A machine-learned model estimated all of the following values to approximate the stated functional; they are not calculations or measurements. Some random noise has been added.

Estimated segregation energy (final minus initial energy as the dopant leaves the semiconductor interior for the best interface site) for gallium at a site normally held by Si at the plane of contact between CaGe and SiGe(100) (remark: an idealized interface) (ML-estimated DFT-r2SCAN): -0.6 eV.
According to ML-estimated DFT-r2SCAN, the relaxed separation work for Al(001)/Ti-terminated TiB2(0001) with 6.3 atoms/nm² of chlorine between film and substrate (remark: not checked against measurements) equals 0.4 J/m^2.
If ML-estimated DFT-HSE06 is used for a Co interstitial adjacent to a vanadium interstitial in diamond cubic silicon, the resulting binding energy (positive if they attract) (between neutral defects) is 1.59 eV.
Entry for Hf(0001) in contact with Mo-terminated Mo3Si(110) across an interface containing 12.9 nitrogen atoms per square nanometre (remark: this method has passed no lab check, and failed one on pairs that react): ML-estimated r²SCAN+rVV10 relaxed film-substrate work of separation = 3.2 J/m^2.
Estimated binding energy of the complex (positive means attraction) for neutral defects for the Sc–Ca complex (Sc$_{i}$–Ca$_{Al}$) in 2H-aluminum nitride (ML-estimated DFT-HSE06): 5.46 eV.
With ML-estimated DFT-HSE06, the binding energy (positive if they attract) (between neutral defects) for the P_O–Mo_i complex in rutile stannic oxide (P42/mnm, no. 136) is 3.34 eV.
System: the interface between TiN(001) and La-terminated La2SiO5(010) containing fluorine at an areal density of 12.9 nm^-2 (remark: this method failed a lab check: a work of adhesion's change between two substrates); functional: ML-estimated r²SCAN+rVV10; interfacial work of separation: 2.0 J/m^2.
ML-estimated DFT-r2SCAN predicts the segregation energy (energy change on moving the dopant from inside the semiconductor to its most stable interface site) for the La5Si3/SiGe(100) interface with boron substituting for Si (remark: an idealized interface) to be about -0.98 eV.
Here the work of separation (relaxed, with the impurity staying on whichever surface gives the lower energy) for the Os(0001)-on-CaF2(111) interface carrying sulfur impurities at 1.0e15 cm⁻² (remark: this method failed a lab check: a work of adhesion's change between two substrates) is given by ML-estimated r²SCAN+rVV10 as 0.4 J/m^2.
ML-estimated DFT-r2SCAN puts the interface segregation energy (lowest-energy interface site minus semiconductor bulk site) for Ni3Sb on Si(111) with zinc at an interstitial site at the interface (remark: an idealized interface) at -2.12 eV.
Turning to nitrogen at an interstitial site at an interface site in the VP4/SiGe(100) stack (remark: an idealized interface), the ML-estimated DFT-r2SCAN segregation energy (final minus initial energy as the dopant leaves the semiconductor interior for the best interface site) amounts to -1.5 eV.
When the tantalum interstitial placed at the Eu (bcc)-on-SiGe(100) interface (remark: an idealized interface) is treated with ML-estimated DFT-r2SCAN, the interface segregation energy (referenced to the dopant inside the semiconductor, negative if the best interface site attracts it) is -3.0 eV.
The table lists the ML-estimated DFT-HSE06 association energy for neutral pair from neutral constituents (energy released on pairing) for Sn on Ge's site next to Zn on Ge's site in diamond-cubic Ge (Fd-3m) as 0.2 eV.
According to ML-estimated DFT-HSE06, the interstitial detachment energy (cost of moving the added interstitial far from the cluster, all species neutral) for a vacant site bordered by four Sn in substitutional positions in α-Ge with a single fluorine interstitial attached equals 1.29 eV.
Here the segregation energy (minimum dopant energy over interface sites minus its energy within the semiconductor) for the fluorine interstitial located at the Si(110)/RhSi (FeSi type) boundary (remark: an idealized interface) is given by ML-estimated DFT-r2SCAN as -1.5 eV.
This section concerns an interface between NiSi and SiGe(110) containing the Cr_i defect (remark: an idealized interface), whose segregation energy in ML-estimated DFT-r2SCAN is about -1.94 eV.
System: a layer of Zn(0001) on a substrate of NbB(111) with chlorine at 4.9 atoms per nm² sandwiched between them (remark: not checked against measurements); functional: ML-estimated DFT-r2SCAN; film-substrate work of separation (including relaxation, with the impurity remaining on the surface where it is more stable): 0.7 J/m^2.
